Estimated by a model fitted to DFT

α-Al2O3, C_i–N_O
functional: surrogate HSE06
remark: shallow levels aren't counted
transition level above valence band (+1/0): 3.73 eV

zinc-blende GaP [F-43m], Ba on Ga's site next to interstitial H
functional: estimated HSE06
remark: shallow levels aren't counted
transition level above valence band (+1/0): 0.13 eV

ordered Hf0.5Zr0.5O2 [Pc], Mn_i–Va_Hf, chemically ordered alloy
functional: surrogate HSE06
remark: shallow levels aren't counted
transition level above valence band (-2/-3): 4.03 eV

zircon-type HfSiO4, Co_i–P_Hf
functional: ML-HSE06
remark: shallow levels aren't counted
transition level above valence band (-2/-3): 6.39 eV